# Estimates from a network trained on simulations for real and hypothetical materials (not simulated directly)

Q: What does ML-r²SCAN+rVV10 and r²SCAN give for monoclinic Al₂Se₂S (C2/m, no. 12)?
A: The polaronic hole mass is 1.43 m₀.

Task: estimate the ML-r²SCAN+rVV10 and r²SCAN result for orthorhombic GeAs₂S (Pmn2₁, no. 31).
Answer: polaronic hole mass 0.42 m₀

Q: What does ML-DFT (r2SCAN) give for orthorhombic Cs₂LiAl₂GaS₃O₃ (F222, no. 22)?
A: The polaronic hole mass is 7.0 m₀.

Q: What does ML-r²SCAN+rVV10 and r²SCAN give for Sr3Ca3Mg3SiSbP6 (P21/c)?
A: The polaronic hole mass is 0.93 m₀.

Q: What does ML-r²SCAN+rVV10 and r²SCAN give for monoclinic BiGeBSe₄ (P2₁, no. 4)?
A: The polaronic hole mass is 1.14 m₀.

Q: What does ML-DFT (r2SCAN) give for orthorhombic rubidium copper phosphide (Rb₂CuP) (Cmcm, no. 63)?
A: The polaronic hole mass is 3.22 m₀.

Q: What does ML-DFT (r2SCAN) give for orthorhombic Ga₃Ag₆Hg₄TeC₃S₁₅ (Cmc2₁, no. 36)?
A: The polaronic hole mass is 1.85 m₀.

Task: estimate the ML-r²SCAN+rVV10 and r²SCAN result for orthorhombic lithium gold sulfide (LiAuS) (Cmcm, no. 63).
Answer: polaronic hole mass 0.64 m₀

Task: estimate the ML-DFT (r2SCAN) result for KNd2HO3 (C2).
Answer: polaronic hole mass 8.5 m₀

Q: What does ML-DFT (r2SCAN) give for RhAsSe (P213)?
A: The polaronic hole mass is 0.365 m₀.

Q: What does ML-DFT (r2SCAN) give for TmHS (P-6m2)?
A: The polaronic hole mass is 0.290 m₀.

Task: estimate the ML-DFT (r2SCAN) result for orthorhombic strontium magnesium phosphide (Sr₂MgP₂) (Cmc2₁, no. 36).
Answer: polaronic hole mass 0.99 m₀

Q: What does ML-DFT (r2SCAN) give for tetragonal Tl₃VSb₄O₁₆ (I-4m2, no. 119)?
A: The polaronic hole mass is 8.3 m₀.

Task: estimate the ML-r²SCAN+rVV10 and r²SCAN result for orthorhombic Sr₄SbNTe (Cmcm, no. 63).
Answer: polaronic hole mass 0.65 m₀

Task: estimate the ML-r²SCAN+rVV10 and r²SCAN result for Rb8SnP4 (Fd-3m).
Answer: polaronic hole mass 4.8 m₀

Q: What does ML-DFT (r2SCAN) give for tetragonal francium manganese hydride (Fr₃MnH₅) (I4/mcm, no. 140)?
A: The polaronic hole mass is 1.75 m₀.

Task: estimate the ML-r²SCAN+rVV10 and r²SCAN result for Mg6Si10B21As15P18 (Cc).
Answer: polaronic hole mass 0.48 m₀

Task: estimate the ML-DFT (r2SCAN) result for orthorhombic beryllium magnesium hydride (Be₆Mg₇H₂₆) (Immm, no. 71).
Answer: polaronic hole mass 3.53 m₀

Q: What does ML-r²SCAN+rVV10 and r²SCAN give for Cs2CuNbS4 (Imm2)?
A: The polaronic hole mass is 7.0 m₀.

Task: estimate the ML-DFT (r2SCAN) result for Ba2Y6SnO12 (P4/mmm).
Answer: polaronic hole mass 4.3 m₀

Q: What does ML-r²SCAN+rVV10 and r²SCAN give for orthorhombic barium calcium strontium phosphide (BaCaSrP₂) (Cmc2₁, no. 36)?
A: The polaronic hole mass is 1.10 m₀.

Task: estimate the ML-DFT (r2SCAN) result for cubic gallium lanthanum phosphide (Ga₇LaP₈) (F-43m, no. 216).
Answer: polaronic hole mass 0.61 m₀

Q: What does ML-r²SCAN+rVV10 and r²SCAN give for triclinic MgInAlTe₂Se₂ (P1, no. 1)?
A: The polaronic hole mass is 0.75 m₀.

Q: What does ML-r²SCAN+rVV10 and r²SCAN give for monoclinic strontium rhodium scandium sulfide (SrRhScS₄) (P2/m, no. 10)?
A: The polaronic hole mass is 1.00 m₀.

Task: estimate the ML-r²SCAN+rVV10 and r²SCAN result for ZrTiS6 (Pm).
Answer: polaronic hole mass 0.85 m₀

Q: What does ML-DFT (r2SCAN) give for GaTiAsO6 (P42nm)?
A: The polaronic hole mass is 2.83 m₀.

Q: What does ML-r²SCAN+rVV10 and r²SCAN give for monoclinic strontium copper chromium selenide (SrCuCrSe₃) (P2₁/m, no. 11)?
A: The polaronic hole mass is 1.24 m₀.

Q: What does ML-r²SCAN+rVV10 and r²SCAN give for rhombohedral barium indium arsenide (Ba₃In₃As₅) (R-3c, no. 167)?
A: The polaronic hole mass is 0.60 m₀.

Q: What does ML-r²SCAN+rVV10 and r²SCAN give for ErBiTe3 (P21/m)?
A: The polaronic hole mass is 0.74 m₀.

Q: What does ML-DFT (r2SCAN) give for monoclinic magnesium hafnium oxide (Mg₂HfO₄) (C2/m, no. 12)?
A: The polaronic hole mass is 4.8 m₀.

Task: estimate the ML-DFT (r2SCAN) result for Co3As2Te5 (I-43m).
Answer: polaronic hole mass 0.67 m₀

Task: estimate the ML-DFT (r2SCAN) result for RaPdWO6 (P312).
Answer: polaronic hole mass 3.34 m₀